1. Ca2AuN (I4): ML-HSE06 with spin-orbit coupling where it matters, averaged at 300 K, over all directions mean hole mass in HSE06 1.17 mₑ
2. TiB(210) covered by NiAl(110): ML-r²SCAN+rVV10 (remark: this method failed a lab check) work of separation 3.56 J/m²